Surrogate-model predictions

formula & space group & case & method & remark & result \\
\hline
4H-carborundum & P63mc, hexagonal & arsenic–fluorine complex (As_C–F_C) & surrogate HSE06 hybrid DFT & - & binding energy (positive if they attract) (As_C(+1) + F_C(+1) → As_C–F_C(+2)) 0.61 eV \\
anatase titanium(IV) oxide & - & beryllium–tin complex (Be_Ti–Sn_Ti) & ML-predicted HSE06 hybrid DFT & shallow levels aren't counted & transition level above valence band (+1/0) 0.83 eV \\
β-gallium sesquioxide & C2/m, monoclinic & silver–lithium complex (Ag_Ga–Li_i) & ML-predicted HSE06 hybrid DFT & - & binding energy (positive if they attract) (Ag_Ga(-2) + Li_i(+1) → Ag_Ga–Li_i(-1)) 1.34 eV \\
ceria (ceric oxide) & No. 225 & pair made of Ce-site Ag and O-site Ga & surrogate HSE06 hybrid DFT & shallow levels aren't counted & transition level below conduction band (0/-2) 0.8 eV \\
aluminium arsenide & - & molybdenum–tin complex (Mo_Al–Sn_Al) & ML-estimated HSE06 hybrid DFT & shallow levels aren't counted & transition level above valence band (+1/0) 1.49 eV \\
low quartz (silicon(IV) oxide) & - & magnesium–sodium complex (Mg_Si–Na_i) & surrogate HSE06 hybrid DFT & shallow levels aren't counted & transition level above valence band (0/-1) 2.1 eV \\
magnesium monoxide & - & carbon–vacancy pair moving on the magnesium sublattice, net charge 0 & estimated r2SCAN meta-GGA & - & migration barrier 2.86 eV \\
β-trisilicon tetranitride & P63/m, hexagonal & silver–tantalum complex (Ag_Si–Ta_Si) & estimated HSE06 hybrid DFT & shallow levels aren't counted & transition level above valence band (-2/-3) 5.34 eV \\
gallium mononitride & - & titanium hopping between interstitial positions, net charge 0 & estimated r2SCAN meta-GGA & - & migration barrier 1.8 eV \\
CuAu-I ordered In0.5Ga0.5As & - & fluorine–phosphorus complex (F_As–P_As), an ordered alloy & ML-HSE06 hybrid DFT & - & binding energy (positive if they attract) (F_As(+2) + P_As(0) → F_As–P_As(+2)) 0.1 eV \\
zinc-blende GaP & F-43m & Ba on Ga's site next to a vacancy of Ga & ML-estimated HSE06 hybrid DFT & - & binding energy (positive if they attract) (Fermi level at the valence band's top) 2.04 eV \\
ordered Hf0.5Zr0.5O2 & Pc, monoclinic & sodium–tungsten complex (Na_Hf–W_Hf), an ordered alloy & surrogate HSE06 hybrid DFT & shallow levels aren't counted & transition level above valence band (-5/-6) 5.39 eV \\
monoclinic HfO2 & P21/c & interstitial Cu next to interstitial O & ML-HSE06 hybrid DFT & - & binding energy (positive if they attract) (Fermi level at the conduction band's bottom) 0.13 eV \\
2H-moly disulfide & - & beryllium–titanium complex (Be_Mo–Ti_Mo) & estimated HSE06 hybrid DFT & - & binding energy (positive if they attract) (Fermi level at mid-gap) 0.02 eV \\
ZrSiO4 & I41/amd & Li on Zr's site next to Y on Zr's site & ML-predicted HSE06 hybrid DFT & - & binding energy (positive if they attract) (between neutral defects) 0.92 eV \\
alpha-quartz germanium(IV) oxide & - & carbon–lithium complex (C_Ge–Li_i) & ML-predicted HSE06 hybrid DFT & - & binding energy (positive if they attract) (between neutral defects) 1.46 eV \\